compound, space group, system, functional, result
ordered Sr0.5Ca0.5Si, Amm2, -, ML-DFT (r2SCAN), average volume per atom 25.6 A^3/atom
CaGa2Ge2, P-3m1, -, ML-DFT (r2SCAN), shear-wave speed cs 2.30 km/s
Na2TiO3, C2/c, (11-3) face, ML-DFT (r2SCAN), "estimated Eg,surf 3.85 eV"
Cu3Sn4I, P-3m1, -, ML-r²SCAN+rVV10, ε2 at 0.5 eV excluding the intraband (Drude) term 72